Estimates, from a fitted model

Columns: ML-estimated band gap [electron volts]; ML-estimated Young's modulus E [gigapascals]; ML-estimated volume per atom V₀ [Å^3]
CsMgH3 4.31 40.0 17.46
La2ZrSe5 1.08 87 24.5
Mg3CuIrO6 0.97 173 10.29
Mn0.99Zn0.01Ga2S4 3.56 63 21.6
CsYZnS3 3.32 48.9 26.7
KGaS2 (C2/c, no. 15) 3.65 36.1 25.1
CsPdCl3 2.19 17.5 29.2
TiZr0.06Sn0.94O3 1.87 66 15.41
MgNb4S11 0.86 76 20.3
Rb2SnBr5.4I0.6 2.23 15.9 35.5
Hg0.4Ba0.6Te 1.36 40.7 37.0
Cs0.4Rb0.6CeSn2S6 1.63 39.6 27.0
In2O2(TeO3) 3.52 110 13.52
Bi0.23Sb1.77Te4Pb 0.23 51 32.2
RbAsH2O4 5.32 32.6 14.18
NaGdBeTe3 1.98 39.0 28.7